Q: What does ML-r²SCAN+rVV10 give for bilayer SnTe2 (remark: this method failed a lab check)?
A: The work of separation W_sep is 0.323 J/m^2.

Task: estimate the ML-r²SCAN+rVV10 result for bilayer AlO(OH) (remark: this method failed a lab check).
Answer: work of separation W_sep 0.931 J/m^2

Q: What does ML-r²SCAN+rVV10 give for bilayer VOBr2 (remark: this method failed a lab check)?
A: The work of separation W_sep is 0.235 J/m^2.

Task: estimate the ML-r²SCAN+rVV10 result for bilayer HfNI (remark: this method failed a lab check).
Answer: work of separation W_sep 0.277 J/m^2

Task: estimate the ML-r²SCAN+rVV10 result for bilayer LuI2 (remark: this method failed a lab check).
Answer: work of separation W_sep 0.217 J/m^2

Task: estimate the ML-r²SCAN+rVV10 result for bilayer V2S3 (remark: this method failed a lab check).
Answer: work of separation W_sep 0.356 J/m^2

Task: estimate the ML-r²SCAN+rVV10 result for bilayer InAgCl4 (remark: this method failed a lab check).
Answer: work of separation W_sep 0.216 J/m^2

Task: estimate the ML-r²SCAN+rVV10 result for bilayer NiHCl (remark: this method failed a lab check).
Answer: work of separation W_sep 0.248 J/m^2